Q: What does ML-r2SCAN give for tetragonal TiNb$_{2}$In$_{15}$Pd$_{6}$ [#99]?
A: The K$_{0}$ is 96 GPa.

Task: estimate the ML-r2SCAN result for amorphous Mn59B20Co16P5 (remark: a learned potential made the glass; the modulus is about 15% above a fully relaxed glass's).
Answer: modulus of elasticity 150 GPa

Q: What does ML-r2SCAN+rVV10 with HSE06 band edges give for a film of Ba$_{2}$ZnN$_{2}$(001) [I4/mmm] on AgGaTe$_{2}$(101) [I$\bar{4}$2d]?
A: The valence band offset of Ba$_{2}$ZnN$_{2}$ with respect to AgGaTe$_{2}$ is 0.6 eV.

Q: What does ML-r2SCAN give for orthorhombic NbAsO$_{4}$ [#52]?
A: The electronic dielectric permittivity ε$_{el}$ (r2SCAN meta-GGA) is 5.1.

Q: What does ML-r2SCAN give for amorphous SiO$_{2}$/HfO$_{2}$ with a mixed-oxide dipole layer (50% Pm, 50% Sm) (remark: a learned potential made the glass; this method failed a lab check; the HfO2 is largely crystalline)?
A: The Vth change is -0.53 V.

Task: estimate the ML-HSE06 result for a substitutional vanadium impurity at the Lu site in tetragonal LuHSe [#123] (remark: further charges may be stable).
Answer: trap level E$_{t}$ − E$_{v}$ (0/-1) 1.0 eV

Task: estimate the ML-HSE06 + spin-orbit coupling result for AlAs0.25Sb0.75/AlAs0.0625Sb0.9375 on GaSb(001) (remark: this method failed a lab check).
Answer: valence band offset of AlAs$_{0.25}$Sb$_{0.75}$ with respect to AlAs$_{0.0625}$Sb$_{0.9375}$ -0.1 eV

Task: estimate the ML-r2SCAN result for C18H19BrO2 [P21].
Answer: K$_{0}$ 10 GPa